Surrogate-model predictions

wurtzite GaN (P6₃mc, No. 186), Fe_Ga-Hf_Ga by surrogate HSE06 (remark: shallow levels aren't counted) → transition level below conduction band (+1/0) 1.06 eV
anatase TiO₂ (I4₁/amd, No. 141), Fᵢ-Nᵢ by ML-HSE06 → binding energy (positive if they attract) (Fermi level at the conduction band's bottom) 0.27 eV
monoclinic HfO₂ (P2₁/c, No. 14), Sn_Hf-Te_O by ML-estimated HSE06 → binding energy (positive if they attract) (Fermi level at mid-gap) 0.78 eV
monoclinic ZrO₂, Ba_Zr-Ti_Zr by ML-HSE06 → binding energy (positive if they attract) (between neutral defects) 1.01 eV
alpha-Al₂O₃ (R3̄c, No. 167), Crᵢ-Kᵢ by ML-predicted HSE06 (remark: shallow levels aren't counted) → transition level above valence band (-1/-2) 8.06 eV
2H-WSe2 (P63/mmc), Cl on Se's site next to interstitial Mn by ML-predicted HSE06 (remark: shallow levels aren't counted) → transition level above valence band (+2/+1) 0.76 eV
ZnGaInO₄ (P2/m, No. 10), B_Ga-W_In, alloy in an ordered configuration by surrogate HSE06 → binding energy (positive if they attract) (between neutral defects) 0.08 eV
In₂O₃ (Ia3̄, No. 206), interstitial N diffusion, bixbyite, 1- charge state by estimated r2SCAN → migration barrier 1.82 eV
2H-MoS2 (P63/mmc), As on Mo's site next to F on S's site by surrogate HSE06 → binding energy (positive if they attract) (As_Mo(-1) + F_S(0) → As_Mo–F_S(-1)) 0.54 eV
c-Si, Ag_Si-Siᵢ by surrogate HSE06 → binding energy (positive if they attract) (Fermi level at the valence band's top) 2.28 eV
beta-Si₃N₄ (P6₃/m, No. 176), B_Si-Siᵢ by estimated HSE06 → binding energy (positive if they attract) (Fermi level at the conduction band's bottom) -0.25 eV
4H-SiC, Al_Si-N_C by estimated HSE06 → binding energy (positive if they attract) (Al_Si(-1) + N_C(+1) → Al_Si–N_C(0)) 0.96 eV
rhombohedral perovskite AlLaO₃, Ca_Al-Hᵢ by ML-predicted HSE06 → binding energy (positive if they attract) (Ca_Al(+1) + H_i(+1) → Ca_Al–H_i(+2)) 0.29 eV
wurtzite AlN (P63mc), Cl on N's site next to interstitial H by estimated HSE06 (remark: shallow levels aren't counted) → transition level above valence band (+1/-1) 5.39 eV
alpha-quartz GeO₂, Y_Ge-Kᵢ by ML-HSE06 (remark: shallow levels aren't counted) → transition level above valence band (0/-2) 5.44 eV
ZnO (P6₃mc, No. 186), Ti–vacancy pair moving on the Zn sublattice, wurtzite, 2- charge state by ML-predicted r2SCAN → migration barrier 1.38 eV
BN (F-43m), interstitial F next to interstitial vanadium (V, which isn't a vacancy) by surrogate HSE06 → binding energy (positive if they attract) (F_i(-1) + vanadium_i(+1) → F_i–vanadium_i(0)) 1.71 eV
CaF₂ (Fm3̄m, No. 225), Li_Ca-N_F by ML-HSE06 → binding energy (positive if they attract) (Li_Ca(0) + N_F(+3) → Li_Ca–N_F(+3)) 2.23 eV
zinc-blende ZnSe, Mo_Zn-Coᵢ by surrogate HSE06 (remark: shallow levels aren't counted) → transition level above valence band (0/-1) 2.31 eV
wurtzite BeO (P6₃mc, No. 186), Nb_Be-V_Be by ML-estimated HSE06 → binding energy (positive if they attract) (Nb_Be(0) + v_Be(-2) → Nb_Be–v_Be(-2)) 0.67 eV
beta-Ga₂O₃ (C2/m, No. 12), Ge_Ga-Mn_Ga by surrogate HSE06 (remark: shallow levels aren't counted) → transition level above valence band (+3/+2) 0.23 eV
CuAu-I ordered In₀.₅Ga₀.₅As (P4̄m2, No. 115), Na_In-P_As, alloy in an ordered configuration by ML-predicted HSE06 → binding energy (positive if they attract) (Fermi level at the valence band's top) 0.36 eV
HfZrO4 (Pc), Ca on Hf's site next to Li on Hf's site, an ordered alloy by ML-HSE06 → binding energy (positive if they attract) (Fermi level at mid-gap) -0.75 eV
alpha-quartz SiO2 (P3221), Al on Si's site next to interstitial Li by surrogate HSE06 → binding energy (positive if they attract) (Al_Si(-1) + Li_i(-1) → Al_Si–Li_i(-2)) -0.27 eV
C (Fd-3m), W migration by the interstitial mechanism, diamond-cubic, charge +2 by ML-estimated r2SCAN → migration barrier 3.17 eV
tetragonal TiSrO₃ (I4/mcm, No. 140), La_Ti-Si_Sr by estimated HSE06 → binding energy (positive if they attract) (between neutral defects) 2.74 eV
Co (P6₃/mmc, No. 194), interstitial N diffusion, hcp by ML-estimated r2SCAN → migration barrier 1.11 eV
ZB GaAs, Al_Ga-In_Ga by surrogate HSE06 → binding energy (positive if they attract) (Al_Ga(0) + In_Ga(0) → Al_Ga–In_Ga(0)) -0.01 eV
zinc-blende InP (F-43m), Cl on P's site next to interstitial O by ML-predicted HSE06 → binding energy (positive if they attract) (between neutral defects) 0.38 eV
2H-WS₂ (P6₃/mmc, No. 194), Al_W-C_S by ML-predicted HSE06 (remark: shallow levels aren't counted) → transition level above valence band (-1/-2) 0.83 eV
cubic Sc2O3 (Ia-3), Al on Sc's site next to a vacancy of Sc by ML-predicted HSE06 → binding energy (positive if they attract) (Al_Sc(0) + v_Sc(+1) → Al_Sc–v_Sc(+1)) 0.76 eV
Cu₂O (Pn3̄m, No. 224), interstitial Ge diffusion, cuprite, 4+ charge state by ML-estimated r2SCAN → migration barrier 0.89 eV